{"formula": "Ag14Al7Mg12Hf3(1 1 1)", "sg": "Fm-3m, No. 225", "xc": "ML-r²SCAN", "surface energy σ [J m⁻²]": 1.1}
{"formula": "HS3(-1 1 1)", "sg": "P-1, No. 2", "xc": "ML-r2SCAN+rVV10", "surface energy σ [J m⁻²]": 0.1}
{"formula": "Ba2SiSe3S", "sg": "P21", "case": "(10-1) surface", "xc": "ML-r2SCAN+rVV10", "surface energy σ [J m⁻²]": 0.4}
{"formula": "Al4Y2Ni2O11(0 1 0)", "sg": "Cm, No. 8", "xc": "ML-r²SCAN", "surface energy σ [J m⁻²]": 1.7}
{"formula": "AlInSr2O5(1 3 0)", "sg": "Cmc21, No. 36", "xc": "ML-r²SCAN", "surface energy σ [J m⁻²]": 1.0}
{"formula": "ZrThTe6(1 3 -1)", "sg": "Pm, No. 6", "xc": "ML-r²SCAN", "surface energy σ [J m⁻²]": 0.2}
{"formula": "SnSrHfTeO6(1 1 0)", "sg": "F-43m, No. 216", "xc": "ML-r²SCAN", "surface energy σ [J m⁻²]": 0.5}
{"formula": "ZnLiRbSe2(1 0 1)", "sg": "I-4m2, No. 119", "xc": "ML-r2SCAN+rVV10", "surface energy σ [J m⁻²]": 0.5}
{"formula": "Ca4As2Se(0 1 0)", "sg": "Pmm2, No. 25", "xc": "ML-r²SCAN", "surface energy σ [J m⁻²]": 0.8}
{"formula": "SmY3O6(1 1 1)", "sg": "Ia-3, No. 206", "xc": "ML-r²SCAN", "surface energy σ [J m⁻²]": 1.0}
{"formula": "HgGeSb2(1 0 2)", "sg": "I-42d, No. 122", "xc": "ML-r2SCAN+rVV10", "surface energy σ [J m⁻²]": 0.5}
{"formula": "Ga5As3Te3", "sg": "Cm", "case": "(111) surface", "xc": "ML-r²SCAN", "surface energy σ [J m⁻²]": 0.5}